Estimated by a model fitted to DFT

estimated r2SCAN+rVV10 gives NbB2(10-11) on a ScSi(111) substrate a work of separation of 2.79 J/m². estimated r2SCAN+rVV10 gives PtSi(100) on a Ni3Si(100) substrate a work of separation of 4.26 J/m². estimated r2SCAN+rVV10 predicts that V2GaC(0001) on a Ni3Ge(110) substrate has a work of separation of 5.21 J/m². estimated r2SCAN+rVV10 gives Mo(100) on a cubic GeTe(100) substrate (remark: this method failed a lab check: work of separation) a work of separation of 3.37 J/m². estimated r2SCAN+rVV10 gives Ti6O(0001) on an ε-GaSe(0001) substrate (remark: this method failed a lab check: work of separation) a work of separation of 2.11 J/m². estimated r2SCAN+rVV10 predicts that Nb3B4(101) on an Au(110) substrate has a work of separation of 3.5 J/m². estimated r2SCAN+rVV10 predicts that Im-3m W(110) on Pnma SrCaSi(100) (remark: this method failed a lab check: work of separation) has a work of separation of 1.21 J/m². estimated r2SCAN+rVV10 gives SiC2N4(111) on a CaCd2Sb2(0001) substrate a work of separation of 0.79 J/m². estimated r2SCAN+rVV10 gives P6/mmm LaGa2(0001) on Fm-3m LiBr(110) (remark: this method failed a lab check: work of separation) a work of separation of 0.78 J/m². estimated r2SCAN+rVV10 gives Ti2O(01-11) on a RbF(100) substrate (remark: this method failed a lab check: work of separation) a work of separation of 0.52 J/m². estimated r2SCAN+rVV10 predicts that trigonal SiO2(01-11) on a K2PtCl4(001) substrate has a work of separation of 0.28 J/m². estimated r2SCAN+rVV10 predicts that RuAl(100) on a TiB2(0001) substrate has a work of separation of 6.62 J/m². estimated r2SCAN+rVV10 predicts that Au(111)/MgTiO3(0001) (ilmenite structure) (remark: this method failed a lab check: a work of adhesion's change between two substrates) has a work of separation of 0.76 J/m². estimated r2SCAN+rVV10 predicts that Al3Sc(111)/Ta2Si(101) (CuAl2 structure) (remark: this method has passed no lab check, and failed one on pairs that react) has a work of separation of 3.16 J/m². estimated r2SCAN+rVV10 gives Ni3Si(100) on a ScRh3(110) substrate a work of separation of 4.29 J/m². estimated r2SCAN+rVV10 predicts that Ca3SiO(100) on a ZnSe(110) substrate has a work of separation of 1.3 J/m². estimated r2SCAN+rVV10 gives NbAu2(10-10) on a Ba3SnO(110) substrate a work of separation of 1.74 J/m². estimated r2SCAN+rVV10 predicts that Im-3m Nb(110) on C2/c Li3TaO4(001) (remark: this method failed a lab check: work of separation) has a work of separation of 1.36 J/m². estimated r2SCAN+rVV10 predicts that P63/mmc Ho(10-11) on Fd-3m TiW(110) [bcc (110)] has a work of separation of 3.2 J/m². estimated r2SCAN+rVV10 predicts that NaI(110) on a Cu2SiSe3(010) substrate has a work of separation of 0.26 J/m². estimated r2SCAN+rVV10 gives P-3m1 Ag2F(10-10) on I4/mmm TaNi2(110) a work of separation of 2.72 J/m². estimated r2SCAN+rVV10 predicts that Fm-3m ScB12(110) on I-42m NiSi3P4(102) (remark: this method failed a lab check: work of separation) has a work of separation of 3.06 J/m². estimated r2SCAN+rVV10 predicts that MoC(11-20) on a HfSi(210) substrate has a work of separation of 3.69 J/m². estimated r2SCAN+rVV10 gives MgH2(101) on a ZnSiO3(100) substrate a work of separation of 1.41 J/m².